Rough figures, taken from calculations and perturbed at random.

Within the approximate r2SCAN+rVV10 with HSE06 band edges approximation, the barrier height for holes going from WSi2N4 to Bi2Te2Se for a bilayer with Bi2Te2Se on top of WSi2N4 (remark: this method failed a lab check: barrier for holes) takes the value 0.12 eV.
Question: For a bilayer with PbO on top of Ca(OH)2 (remark: this method failed a lab check: barrier for holes), what is the barrier height for holes going from Ca(OH)2 to PbO in approximate r2SCAN+rVV10 with HSE06 band edges? Answer: about -0.9 eV.
Property: barrier height for holes going from MoSe2 to MoSeTe; system: a bilayer with MoSeTe on top of MoSe2 (remark: this method failed a lab check: barrier for holes); approximate r2SCAN+rVV10 with HSE06 band edges value: about -0.51 eV.
Result for a bilayer with CdPSe3 on top of MoSi2N4 (remark: this method failed a lab check: barrier for holes), approximate r2SCAN+rVV10 with HSE06 band edges level, barrier height for holes going from MoSi2N4 to CdPSe3: 0.26 eV.
Note that the approximate r2SCAN+rVV10 with HSE06 band edges barrier height for holes going from CH to LaOCl for LaOCl on CH (remark: this method failed a lab check: barrier for holes) is 2.3 eV.
Approximate r2SCAN+rVV10 with HSE06 band edges puts the barrier height for holes going from ZrSe3 to MgAl2S4 for a bilayer with MgAl2S4 on top of ZrSe3 (remark: this method failed a lab check: barrier for holes) at -0.21 eV.
The approximate r2SCAN+rVV10 with HSE06 band edges number for the barrier height for holes going from BiTeI to WSeTe of a bilayer with WSeTe on top of BiTeI (remark: unreliable, as it has next to no gap; this method failed a lab check: barrier for holes) is about -1.66 eV.
The approximate r2SCAN+rVV10 with HSE06 band edges value of the barrier height for holes going from PtSe2 to GaSe for a bilayer with GaSe on top of PtSe2 (remark: this method failed a lab check: barrier for holes) is 0.31 eV.
Modelling a bilayer with ZrSeS on top of HfSe2 (remark: this method failed a lab check: barrier for holes) with approximate r2SCAN+rVV10 with HSE06 band edges, one finds that the barrier height for holes going from HfSe2 to ZrSeS is 0.36 eV.
The short answer is that the approximate r2SCAN+rVV10 with HSE06 band edges barrier height for holes going from ZnPS3 to InOBr for InOBr on ZnPS3 (remark: this method failed a lab check: barrier for holes) is 0.6 eV.
Going by approximate r2SCAN+rVV10 with HSE06 band edges, the barrier height for holes going from Mo0.5W0.5Se2 to GaSe for a bilayer with GaSe on top of Mo0.5W0.5Se2 (remark: this method failed a lab check: barrier for holes) should be 1.1 eV.
With approximate r2SCAN+rVV10 with HSE06 band edges, the barrier height for holes going from PtSTe to WTeSe for a bilayer with WTeSe on top of PtSTe (remark: this method failed a lab check: barrier for holes) is about 0.3 eV.
The barrier height for holes going from PtO2 to Sb2Te3 obtained with approximate r2SCAN+rVV10 with HSE06 band edges for a bilayer with Sb2Te3 on top of PtO2 (remark: this method failed a lab check: barrier for holes) is -3.03 eV.
The barrier height for holes going from MoSe2 to WTe2 that approximate r2SCAN+rVV10 with HSE06 band edges assigns to WTe2 on MoSe2 (remark: this method failed a lab check: barrier for holes) is about -0.61 eV.
When a bilayer with WSe2 on top of PtSe2 (remark: this method failed a lab check: barrier for holes) is treated with approximate r2SCAN+rVV10 with HSE06 band edges, the barrier height for holes going from PtSe2 to WSe2 is -0.8 eV.
With exchange and correlation described by approximate r2SCAN+rVV10 with HSE06 band edges, the barrier height for holes going from BiClTe to GeI2 for a bilayer with GeI2 on top of BiClTe (remark: this method failed a lab check: barrier for holes) is 0.5 eV.
For the barrier height for holes going from GeBi2Te4 to In2Se3-oct for a bilayer with In2Se3-oct on top of GeBi2Te4 (remark: unreliable, as it has next to no gap; this method failed a lab check: barrier for holes), the approximate r2SCAN+rVV10 with HSE06 band edges value is 1.02 eV.
